Estimates, from a fitted model

Columns: ML-estimated energy gap [eV]; ML-estimated formation enthalpy [eV/atom]; ML-estimated high-frequency dielectric constant; ML-estimated Debye temperature Θ_D [K]; ML-estimated low-frequency dielectric constant
CuSiAg2Te4 0.62, -0.14, 11.5, 162, 12.1
K4Hf3Se15 1.90, -1.10, 6.4, 176, 12.4
MgAg₂SnTe₄ 1.00, -0.36, 8.4, 164, 10.4
CaBiBrO₂ 3.45, -2.10, 4.21, 217, 14.4
Co₂S₃O₈ 4.04, -1.34, 3.05, 354, 6.7
Dy₃Mo(ClO₂)₃ 3.09, -3.03, 4.21, 325, 15.1
NaTaS₃ (Pnma, No. 62) 1.32, -1.18, 8.4, 257, 41.8
Mg₀.₄₆Mn₀.₅₄SiN₂ 3.72, -1.21, 4.50, 758, 10.2